Calculated results with some random noise added

{"formula": "HfZrO4", "sg": "Pc", "case": "Al on Hf's site next to W on Hf's site, an ordered alloy", "xc": "approximate HSE06", "remark": "the host may rearrange around Al_Hf(+1)", "binding energy for E_F pinned at the host's own trapped hole's level [eV]": 0.29}
{"formula": "HfO2", "sg": "Pca21", "case": "La in place of one Hf atom paired with Y substituting for Hf", "xc": "approximate HSE06", "remark": "the host may rearrange around La_Hf–Y_Hf(+1)", "+1/0 thermodynamic level below the CBM [eV]": 5.46}
{"formula": "β-Ga2O3", "case": "single Li atom replacing Ga in the first coordination shell of Li occupying one Ga site", "xc": "approximate HSE06", "remark": "the host may rearrange around Li_Ga–Li_Ga(+2); the host may rearrange around Li_Ga–Li_Ga(+1)", "+2/+1 level relative to the VBM [eV]": 0.76}
{"formula": "silicon", "case": "B_Si-Zn_Si pair", "xc": "approximate HSE06", "fixed-charge binding energy (q = -1) [eV]": -0.07}
{"formula": "NiSi", "case": "B interstitial, orthorhombic", "xc": "approximate r2SCAN", "activation energy for migration (along [1 0 0]) [eV]": 0.9}
{"formula": "ZnTe", "sg": "F-43m", "case": "Sn on interstitial sites in the 0 charge state, zinc-blende", "xc": "approximate HSE06", "migration barrier (in all three dimensions) [eV]": 0.65}
{"formula": "h-BN", "sg": "P63/mmc", "case": "O on the N sublattice directly beside O on the N sublattice", "xc": "approximate HSE06", "ε(0/-1) referenced to the valence band edge [eV]": 4.81}
{"formula": "crystalline InGaZnO4, with Ga and Zn ordered in rows", "case": "N-on-O substitution adjacent to the O vacancy", "xc": "approximate HSE06", "remark": "the host may rearrange around N_O–v_O(+7); N_O–v_O(+7) may not be converged; N_O(+5) may not be converged", "Fermi-level-dependent binding energy at the valence band's top [eV]": -2.02}
{"formula": "wurtzite AlN", "case": "O atom occupying a N site next to O replacing a N atom", "xc": "approximate HSE06", "charge-neutral pair binding energy [eV]": 2.08}
{"formula": "zircon (ZrSiO4)", "case": "P_Si-H_i complex", "xc": "approximate HSE06", "transition level above valence band (+2/0) [eV]": 4.54}
{"formula": "wurtzite GaN", "sg": "P63mc", "case": "B-on-Ga substitution and Cd on the Ga sublattice side by side", "xc": "approximate HSE06", "transition level above valence band (0/-1) [eV]": 1.01}
{"formula": "SiC", "case": "0 state of mobile interstitial Ru, 4H", "xc": "approximate r2SCAN", "migration energy (within the (0 0 1) plane) [eV]": 1.36}
{"formula": "beta-Si3N4", "case": "complex of B at a Si site and C in place of one Si atom", "xc": "approximate HSE06", "0/-1 thermodynamic level (from VBM) [eV]": 1.31}
{"formula": "HfSiO4", "case": "interstitial Sn atoms in charge state 0, zircon-type", "xc": "approximate r2SCAN", "remark": "The lowest form's or the saddle's largest moves, in the smaller cell and then in HSE06, add up to over 0.8 Å, so HSE06's value is less sure", "migration barrier (along [0 0 1]) [eV]": 0.67}
{"formula": "Au", "case": "Au-site Ag with an adjacent Au vacancy, fcc", "xc": "approximate r2SCAN", "migration enthalpy (in all three dimensions) [eV]": 0.46}
{"formula": "θ-Al2O3", "case": "Ga_Al-V_Al complex", "xc": "approximate HSE06", "remark": "Ga_Al–v_Al(-3) may not be converged", "energy of the -2/-3 transition below the conduction band bottom [eV]": 4.3}
{"formula": "wurtzite ZnO", "case": "complex of a Li atom occupying a Zn site and a vacancy on the O site", "xc": "approximate HSE06", "remark": "Li_Zn probably holds its hole too weakly here", "binding energy (positive if they attract) (Li_Zn(-1) + v_O(+2) → Li_Zn–v_O(+1)) [eV]": 1.28}
{"formula": "GaAs", "case": "Ga-site Zr with an adjacent Ga vacancy [-2], zinc-blende", "xc": "approximate HSE06", "long-range migration barrier (in all three dimensions) [eV]": 2.54}
{"formula": "sinoite (Si2N2O)", "case": "substitutional B on the Si site as a nearest neighbour of Al substituting for Si", "xc": "approximate HSE06", "thermodynamic charge transition level (+1/0) from the valence band [eV]": -0.07}
{"formula": "monoclinic ZrO2", "case": "Nb atom occupying a Zr site beside N substituting for O", "xc": "approximate HSE06", "association energy for N_O(-1) + Nb_Zr(+1) → N_O–Nb_Zr(0) [eV]": 0.14}
{"formula": "zinc-blende AlAs", "case": "Te on the As site next to the Al vacancy", "xc": "approximate HSE06", "remark": "v_Al can rearrange into a lower defect", "binding energy (attraction positive) for Te_As(+1) + v_Al(-2) → Te_As–v_Al(-1) [eV]": 1.2}
{"formula": "bixbyite Y2O3", "case": "N on O's site next to interstitial H", "xc": "approximate HSE06", "association energy for N_O(-1) + H_i(-1) → N_O–H_i(-2) [eV]": -0.53}
{"formula": "In2O3", "sg": "Ia-3", "case": "diffusing Br interstitials [-1], bixbyite", "xc": "approximate r2SCAN", "remark": "In r2SCAN a form with the displaced host atom further from the guest, or the host further rearranged, lies up to 0.3 eV below the lowest compact form", "migration enthalpy (in all three dimensions) [eV]": 2.05}
{"formula": "CuAu-I ordered InGaAs2", "case": "Zn on Ga's site next to a vacancy of In, an ordered alloy", "xc": "approximate HSE06", "remark": "Zn_Ga–v_In(0) can rearrange into a lower defect; the host may rearrange around Zn_Ga–v_In(0); v_In can rearrange into a lower defect", "binding energy in the neutral charge state [eV]": 1.06}
{"formula": "litharge-type SnO", "case": "+1 state of diffusing Na interstitials", "xc": "approximate HSE06", "diffusion barrier (within the (0 0 1) plane) [eV]": 0.4}
{"formula": "cubic Sc2O3", "sg": "Ia-3", "case": "N on O's site next to Si on Sc's site", "xc": "approximate HSE06", "ε(+5/+4) above the valence band maximum [eV]": 0.39}
{"formula": "diamond", "case": "B on C's site next to a vacancy of C", "xc": "approximate HSE06", "thermodynamic 0/-1 level above the valence band [eV]": 1.53}
{"formula": "Y3Al5O12", "sg": "Ia-3d", "case": "Sb_i in the -1 charge state, garnet", "xc": "approximate r2SCAN", "remark": "In r2SCAN a form with the displaced host atom further from the guest, or the host further rearranged, lies up to 0.4 eV below the lowest compact form; The lowest form's or the saddle's largest moves, in the smaller cell and then in HSE06, add up to over 0.8 Å, so HSE06's value is less sure", "energy barrier for diffusion (excluding formation) (in all three dimensions) [eV]": 0.76}
{"formula": "zinc-blende SiGe", "sg": "F-43m", "case": "C_Si-V_Ge pair, an ordered alloy", "xc": "approximate HSE06", "remark": "C_Si–v_Ge(-1) can rearrange into a lower defect; C_Si–v_Ge(-2) can rearrange into a lower defect", "ε(-1/-2) measured down from the conduction band edge [eV]": 0.18}
{"formula": "zinc-blende CdTe", "case": "+2 state of Sn_int", "xc": "approximate r2SCAN", "rate-limiting migration barrier (in all three dimensions) [eV]": 0.84}
{"formula": "rutile TiO2", "case": "substitutional Al on the Ti sublattice paired with a Mg atom occupying a Ti site", "xc": "approximate HSE06", "remark": "sensitive to the host's soft mode", "binding energy for Al_Ti(-1) + Mg_Ti(-2) → Al_Ti–Mg_Ti(-3) [eV]": 0.05}
{"formula": "bulk 2H-WSe2", "case": "complex of Mo in place of one W atom and the W vacancy", "xc": "approximate HSE06", "fixed-charge binding energy (q = -1) [eV]": -0.62}